Surrogate-model predictions (not simulated directly):

[ML-r2SCAN] Al2Ca3O12Ti3 (Ia-3d, no. 230): vibrational free energy (100 K) = 74.0 meV/atom